ML-r²SCAN+rVV10 predicts that In₂SiS₅ in Pc, #7 has an elastic stiffness C12 of 17 GPa.
ML-r²SCAN+rVV10 predicts that CuAuSn₂S₄ in Fmm2, #42 has an elastic stiffness C12 of 29 GPa.
ML-r2SCAN meta-GGA predicts that Hf2NbPd in P4/mmm has an elastic stiffness C12 of 132 GPa.
ML-r2SCAN meta-GGA predicts that CaYAg4 in F-43m has an elastic stiffness C12 of 56 GPa.
ML-r2SCAN meta-GGA gives LaRh₂InGe in P4/nmm, #129 an elastic stiffness C12 of 100 GPa.
ML-r2SCAN meta-GGA predicts that ZrCr₄Nb₅ in P4/mmm, #123 has an elastic stiffness C12 of 107 GPa.
ML-r²SCAN+rVV10 gives SrSb₂F₈ in C2/m, #12 an elastic stiffness C12 of 25 GPa.
ML-r²SCAN+rVV10 predicts that Sr₃Cd₂Ag₆Sn₁₀ in I4/mmm, #139 has an elastic stiffness C12 of 44 GPa.
ML-r2SCAN meta-GGA gives BaCa(CO3)2 in P21/m an elastic stiffness C12 of 49 GPa.
ML-r2SCAN meta-GGA gives Pr₆La₂₃N in Fm3̄m, #225 an elastic stiffness C12 of 17 GPa.
ML-r2SCAN meta-GGA predicts that Ca2(PO4)I in P21/c has an elastic stiffness C12 of 28 GPa.
ML-r²SCAN+U predicts that Ag₂PdYO₄ in P2/m, #10 has an elastic stiffness C12 of 74 GPa.
ML-r2SCAN meta-GGA gives Sc₂NiAuN in P4/mmm, #123 an elastic stiffness C12 of 93 GPa.
ML-r²SCAN+rVV10 predicts that CuGaSnS₄ in Cm, #8 has an elastic stiffness C12 of 26 GPa.
ML-r2SCAN meta-GGA gives Al₈Nb₃Te₄Se in Immm, #71 an elastic stiffness C12 of 43 GPa.
ML-r2SCAN meta-GGA gives GdYAl₅Ga₂ in P4/mmm, #123 an elastic stiffness C12 of 45 GPa.
ML-r²SCAN+U and HSE06 gives CaAgCoF₆ in P2₁2₁2₁, #19 an elastic stiffness C12 of 47 GPa.
ML-r2SCAN meta-GGA gives EuAuSi in Imm2, #44 an elastic stiffness C12 of 41 GPa.
ML-r2SCAN meta-GGA gives SrPd₂Rh₅ in Immm, #71 an elastic stiffness C12 of 122 GPa.
ML-r²SCAN+rVV10 predicts that CaZrP2 in R-3m has an elastic stiffness C12 of 41 GPa.
ML-r2SCAN meta-GGA gives Bi₃PaS₇ in P1̄, #2 an elastic stiffness C12 of 21 GPa.
ML-r2SCAN meta-GGA predicts that Y₁₄Ga₇CoPt₈ in P4/mmm, #123 has an elastic stiffness C12 of 70 GPa.
ML-r2SCAN meta-GGA predicts that BaAlON in Pca2₁, #29 has an elastic stiffness C12 of 65 GPa.
ML-r2SCAN meta-GGA predicts that Ag₃Os₂TaO₉ in P6₃/mmc, #194 has an elastic stiffness C12 of 129 GPa.